rhombohedral Y$_2$Te$_3$ (yttrium telluride) [R-3c, no. 167] by ML-DFT (r2SCAN) → h⁺ polaron eff. mass 0.5 m₀
monoclinic NdY$_3$Se$_6$ (neodymium yttrium selenide) [P2$_1$/m, no. 11] by ML-DFT (r2SCAN) → h⁺ polaron eff. mass 0.8 m₀
trigonal YZn$_2$GdO$_4$ (yttrium zinc gadolinium oxide) [P-3m1, no. 164] by ML-DFT (r2SCAN) → h⁺ polaron eff. mass 2.1 m₀
rhombohedral Sc$_4$In$_2$Te$_2$S$_5$ [R3c, no. 161] by ML-r2SCAN+rVV10 and r2SCAN → h⁺ polaron eff. mass 0.6 m₀
monoclinic ScNbO$_4$ (scandium niobium oxide) [P2/c, no. 13] by ML-DFT (r2SCAN) → h⁺ polaron eff. mass 6 m₀
monoclinic Ba$_6$SeS$_5$ [C2/m, no. 12] by ML-r2SCAN+rVV10 and r2SCAN → h⁺ polaron eff. mass 1.7 m₀
rhombohedral MgCN$_2$ [R-3m, no. 166] by ML-DFT (r2SCAN) → h⁺ polaron eff. mass 3.4 m₀
trigonal BiAsS$_3$ [P-31m, no. 162] by ML-r2SCAN+rVV10 and r2SCAN → h⁺ polaron eff. mass 1.2 m₀
orthorhombic Y$_2$CdSiS$_4$ [Pmn2$_1$, no. 31] by ML-DFT (r2SCAN) → h⁺ polaron eff. mass 0.9 m₀
tetragonal HfSiN$_2$ [I-42d, no. 122] by ML-DFT (r2SCAN) → h⁺ polaron eff. mass 0.7 m₀
tetragonal Ba$_4$Tl$_2$Te$_2$Se$_5$ [P4/mbm, no. 127] by ML-r2SCAN+rVV10 and r2SCAN → h⁺ polaron eff. mass 1.7 m₀
orthorhombic RbDyZnTe$_3$ (rubidium dysprosium zinc telluride) [Cmcm, no. 63] by ML-r2SCAN+rVV10 and r2SCAN → h⁺ polaron eff. mass 0.6 m₀
rhombohedral Mg$_5$Te$_4$S [R3m, no. 160] by ML-r2SCAN+rVV10 and r2SCAN → h⁺ polaron eff. mass 1.4 m₀
orthorhombic Ba$_3$TiGe$_5$N$_{10}$ [Amm2, no. 38] by ML-DFT (r2SCAN) → h⁺ polaron eff. mass 3.6 m₀
tetragonal Ba$_2$AgCuSe$_2$F$_2$ [P-4m2, no. 115] by ML-DFT (r2SCAN) → h⁺ polaron eff. mass 3.1 m₀
CsRhS2 [R-3m] by ML-DFT (r2SCAN) → h⁺ polaron eff. mass 2.2 m₀